Neural-network predictions for real and hypothetical materials (not simulated directly)

ML-r2SCAN run on Ti₂GeO₆ (space group I4₁/amd, No. 141), neutral oxygen vacancy (V_O), O-rich finished: defect formation energy = 3.54 eV
ML-r2SCAN run on C₂₂H₄₀N₁₀O₈ (space group P1̄, No. 2), neutral oxygen vacancy (V_O), O-rich finished: defect formation energy = 2.70 eV
ML-r2SCAN run on LiNdF₄ (space group I4₁/a, No. 88), neutral neodymium vacancy (V_Nd), Nd-rich finished: defect formation energy = 16.49 eV
ML-r2SCAN run on HfCuGe (space group P6̄2m, No. 189), neutral copper vacancy (V_Cu), Cu-rich finished: defect formation energy = 0.64 eV
ML-r2SCAN run on Ra3Y2AlCl10F5 (space group P-1), neutral F vacancy, F-rich finished: defect formation energy = 6.82 eV
ML-r2SCAN run on Sc₃Ir₄Ge₄ (space group I4̄3m, No. 217), neutral scandium vacancy (V_Sc), Sc-rich finished: defect formation energy = 3.22 eV
ML-r²SCAN+rVV10 run on Ti₅B₂P (space group I4/mcm, No. 140), neutral titanium vacancy (V_Ti), Ti-rich finished: defect formation energy = 2.84 eV
ML-r2SCAN run on Re₅CN (space group P3̄m1, No. 164), neutral nitrogen vacancy (V_N), N-rich finished: defect formation energy = 1.59 eV
ML-r2SCAN run on MgHf₄O₃ (space group P6₃/mmc, No. 194), neutral oxygen vacancy (V_O), O-rich finished: defect formation energy = 5.35 eV
ML-r2SCAN run on Mg₂Ba₅In₉ (space group P4/nmm, No. 129), neutral barium vacancy (V_Ba), Ba-rich finished: defect formation energy = 2.05 eV
ML-r2SCAN run on BaMgHf₂S₆ (space group C2/m, No. 12), neutral sulfur vacancy (V_S), S-rich finished: defect formation energy = 4.39 eV
ML-r2SCAN run on P₃Ir₂Pd (space group P6̄2m, No. 189), neutral palladium vacancy (V_Pd), Pd-rich finished: defect formation energy = 0.69 eV
ML-r2SCAN run on In₂ZrS₅ (space group P3̄m1, No. 164), neutral sulfur vacancy (V_S), S-rich finished: defect formation energy = 1.93 eV
ML-r2SCAN run on CaZrSc₆Cr₄Si₇ (space group P3̄m1, No. 164), neutral chromium vacancy (V_Cr), Cr-rich finished: defect formation energy = 0.83 eV
ML-r²SCAN+rVV10 run on BaSb₂ (space group Cmce, No. 64), neutral antimony vacancy (V_Sb), Sb-rich finished: defect formation energy = 0.67 eV
ML-r2SCAN run on Zn₄SnPb₃ (space group Cmcm, No. 63), neutral tin vacancy (V_Sn), Sn-rich finished: defect formation energy = 0.62 eV
ML-r2SCAN run on Sc18ReB3P6C3 (space group R-3m), neutral Sc vacancy, Sc-rich finished: defect formation energy = 2.58 eV
ML-r2SCAN run on KGd₂CuSe₄ (space group Cmcm, No. 63), neutral copper vacancy (V_Cu), Cu-rich finished: defect formation energy = 0.72 eV
ML-r²SCAN+rVV10 run on ordered Cd₀.₂₅Zn₀.₇₅Se (space group P4̄3m, No. 215), neutral cadmium vacancy (V_Cd), Cd-rich finished: defect formation energy = 3.50 eV
ML-r2SCAN run on Sc₂AgZn (space group P4/mmm, No. 123), neutral zinc vacancy (V_Zn), Zn-rich finished: defect formation energy = 1.82 eV
ML-r2SCAN run on Cu₂GaAlO₄ (space group C2/m, No. 12), neutral oxygen vacancy (V_O), O-rich finished: defect formation energy = 5.07 eV
ML-r2SCAN run on LaY2Sb4 (space group Pnma), neutral Sb vacancy, Sb-rich finished: defect formation energy = 1.04 eV
ML-r²SCAN+rVV10 run on ScInTe2 (space group R-3m), neutral Te vacancy, Te-rich finished: defect formation energy = 3.25 eV
ML-r2SCAN run on MgIr2 (space group P63/mmc), neutral Mg vacancy, Mg-rich finished: defect formation energy = 2.75 eV
ML-r²SCAN+rVV10 run on LiSmTe₂ (space group R3̄m, No. 166), neutral samarium vacancy (V_Sm), Sm-rich finished: defect formation energy = 6.68 eV
ML-r2SCAN run on Ca2YScSe4 (space group C2/m), neutral Sc vacancy, Sc-rich finished: defect formation energy = 0.68 eV
ML-r²SCAN+rVV10 run on VCoP2 (space group P-3m1), neutral V vacancy, V-rich finished: defect formation energy = 2.96 eV
ML-r2SCAN run on AgHfAsS₂ (space group Cmc2₁, No. 36), neutral sulfur vacancy (V_S), S-rich finished: defect formation energy = 1.97 eV
ML-r2SCAN run on CuSc2F8 (space group P21/c), neutral F vacancy, F-rich finished: defect formation energy = 3.97 eV
ML-r²SCAN+rVV10 run on Al₄In₂Ga₇As₁₃ (space group P1, No. 1), neutral arsenic vacancy (V_As), As-rich finished: defect formation energy = 3.39 eV
ML-PBEsol run on Ca8CuN2 (space group C2/m), neutral N vacancy, N-rich finished: defect formation energy = 2.55 eV
ML-r2SCAN run on BaGeTeO₆ (space group P312, No. 149), neutral germanium vacancy (V_Ge), Ge-rich finished: defect formation energy = 10.50 eV